Q: What does ML-r²SCAN give for trigonal Si$_{16}$O$_{31}$ in P312, trigonal?
A: The effective mass of electrons is 1.05 m_e.

Task: estimate the ML-r2SCAN+rVV10 result for Pd(SF6)2 in P-1.
Answer: effective mass of electrons 18.9 m_e

Task: estimate the ML-r2SCAN+rVV10 result for tetragonal PaFr$_{3}$Se$_{8}$ in I-42m, tetragonal.
Answer: effective mass of electrons 10.6 m_e

Task: estimate the ML-r²SCAN result for triclinic WSmO$_{3}$N in P-1, triclinic.
Answer: effective mass of electrons 2.29 m_e

Task: estimate the ML-r2SCAN+rVV10 result for tetragonal NbOF$_{3}$ in P4$_{2}$/mnm, tetragonal.
Answer: effective mass of electrons 0.97 m_e

Task: estimate the ML-r2SCAN+rVV10 result for orthorhombic Zn(NH$_{3}$)CO$_{3}$ in Pna2$_{1}$, orthorhombic.
Answer: effective mass of electrons 0.62 m_e

Task: estimate the ML-r2SCAN+rVV10 result for monoclinic La$_{3}$RbGeBr$_{6}$ in C2/m, monoclinic.
Answer: effective mass of electrons 0.99 m_e

Q: What does ML-r2SCAN+rVV10 give for rhombohedral LuRbS$_{2}$ in R-3m, rhombohedral?
A: The effective mass of electrons is 0.51 m_e.

Q: What does ML-r²SCAN give for rhombohedral Ta$_{4}$K$_{2}$O$_{11}$ in R-3c, rhombohedral?
A: The effective mass of electrons is 2.06 m_e.

Task: estimate the ML-r2SCAN+rVV10 result for monoclinic CeI2Cl in Cm, #8.
Answer: effective mass of electrons 36 m_e

Q: What does ML-r2SCAN+rVV10 give for BaSe in R3m?
A: The effective mass of electrons is 0.46 m_e.

Q: What does ML-r2SCAN+U+rVV10 give for triclinic RuFeO$_{4}$Cl in P-1, triclinic?
A: The effective mass of electrons is 2.9 m_e.

Task: estimate the ML-r2SCAN+rVV10 result for trigonal W$_{3}$Mo$_{3}$Tc$_{2}$Se$_{12}$S$_{4}$ in P3m1, trigonal.
Answer: effective mass of electrons 0.62 m_e

Task: estimate the ML-r2SCAN+rVV10 result for orthorhombic AuMgCsSe$_{2}$ in Cmme, orthorhombic.
Answer: effective mass of electrons 0.43 m_e

Q: What does ML-r²SCAN give for monoclinic Al$_{12}$O$_{17}$ in Cm, monoclinic?
A: The effective mass of electrons is 1.15 m_e.

Task: estimate the ML-r2SCAN+rVV10 result for monoclinic AlAs$_{3}$S$_{5}$Cl$_{4}$ in P2$_{1}$/m, monoclinic.
Answer: effective mass of electrons 2.8 m_e

Q: What does ML-r2SCAN+U give for monoclinic Hf$_{2}$CrBa$_{3}$O$_{9}$ in C2/m, monoclinic?
A: The effective mass of electrons is 1.47 m_e.

Q: What does ML-r2SCAN+rVV10 give for tetragonal GeCN$_{3}$H$_{6}$I$_{3}$ in P-4, tetragonal?
A: The effective mass of electrons is 0.72 m_e.

Task: estimate the ML-r2SCAN+rVV10 result for monoclinic HfTlKTe$_{3}$ in P2$_{1}$/m, monoclinic.
Answer: effective mass of electrons 0.68 m_e

Task: estimate the ML-r²SCAN result for RaSrZnWO6 in F-43m.
Answer: effective mass of electrons 1.83 m_e

Q: What does ML-r2SCAN+rVV10 give for ZnIn3Al3SnN8 in P1?
A: The effective mass of electrons is 0.194 m_e.

Q: What does ML-r²SCAN give for triclinic Li$_{4}$RbKSe$_{2}$O$_{2}$ in P-1, triclinic?
A: The effective mass of electrons is 0.54 m_e.

Q: What does ML-r²SCAN give for La9Fe3Bi2Se2O19 in P-1?
A: The effective mass of electrons is 11.5 m_e.

Task: estimate the ML-r2SCAN+U result for orthorhombic Cu$_{4}$VAs$_{3}$O$_{14}$ in P222$_{1}$, orthorhombic.
Answer: effective mass of electrons 10.4 m_e

Q: What does ML-r²SCAN give for trigonal Cd$_{4}$MgSe$_{5}$ in P3m1, trigonal?
A: The effective mass of electrons is 0.132 m_e.

Q: What does ML-r²SCAN give for tetragonal Ir$_{2}$Ti$_{3}$Sr$_{5}$F$_{30}$ in I4/m, tetragonal?
A: The effective mass of electrons is 34 m_e.

Q: What does ML-r²SCAN give for tetragonal Np$_{2}$SrK$_{2}$O$_{7}$ in I4/mmm, tetragonal?
A: The effective mass of electrons is 4.5 m_e.

Task: estimate the ML-r²SCAN result for monoclinic V$_{7}$Nb$_{2}$YSr$_{2}$O$_{26}$ in P2$_{1}$, monoclinic.
Answer: effective mass of electrons 5.1 m_e

Task: estimate the ML-r2SCAN+rVV10 result for triclinic C$_{7}$H$_{7}$BiN$_{2}$O$_{8}$ in P-1, triclinic.
Answer: effective mass of electrons 5.6 m_e

Task: estimate the ML-r2SCAN+rVV10 result for triclinic SnAg$_{2}$CaBr$_{6}$ in P-1, triclinic.
Answer: effective mass of electrons 0.70 m_e

Task: estimate the ML-r2SCAN+U result for orthorhombic SrRuF7 in Cmc2_1, #36.
Answer: effective mass of electrons 17.2 m_e

Q: What does ML-r2SCAN+rVV10 give for orthorhombic Li$_{6}$Rb$_{2}$KP$_{3}$O$_{12}$ in Pmn2$_{1}$, orthorhombic?
A: The effective mass of electrons is 0.56 m_e.